Predictions of a model fitted to DFT for materials that may not exist:

titanium tantalum phosphide Ti3TaP2 (No. 71) | ML-r²SCAN | sunlight absorbed by an opaque piece 42.4 %
Pd6AgAl (P4/mmm) | ML-r²SCAN | sunlight absorbed by an opaque piece 31.0 %
Y6AsTe2Se3 (No. 12) | ML-r²SCAN+rVV10 | sunlight absorbed by an opaque piece 48.2 %
Sc6AlSn2 intermetallic (No. 189) | ML-r²SCAN | sunlight absorbed by an opaque piece 50.6 %
yttrium iridium germanide Y2Ir7Ge (No. 115) | ML-r²SCAN | sunlight absorbed by an opaque piece 36.9 %
Ta4Mn4Zn intermetallic (No. 139) | ML-r²SCAN | sunlight absorbed by an opaque piece 41.4 %
Mg2Al (Pnma) | ML-r²SCAN | sunlight absorbed by an opaque piece 16.7 %
SrLaAlAg intermetallic (No. 63) | ML-r²SCAN | sunlight absorbed by an opaque piece 42.5 %
CaYZn10 (Pmmm) | ML-r²SCAN | sunlight absorbed by an opaque piece 36.7 %
Y2Cu2Au intermetallic (No. 129) | ML-r²SCAN | sunlight absorbed by an opaque piece 35.8 %
Rh2TiSb (I4/mmm) | ML-r²SCAN | sunlight absorbed by an opaque piece 46.4 %
copper bismuth arsenide CuBiAs (No. 5) | ML-r²SCAN+rVV10 | sunlight absorbed by an opaque piece 42.3 %
scandium zirconium copper silicide ScZrCuSi2 (No. 12) | ML-r²SCAN | sunlight absorbed by an opaque piece 48.4 %
holmium cobalt silicide HoCoSi2 (No. 63) | ML-r²SCAN | sunlight absorbed by an opaque piece 45.8 %
Ni3Sc20CaCl12F4 (No. 139) | ML-r²SCAN | sunlight absorbed by an opaque piece 56.9 %
Ta2Ga5Cr5 (C2/m) | ML-r²SCAN | sunlight absorbed by an opaque piece 44.8 %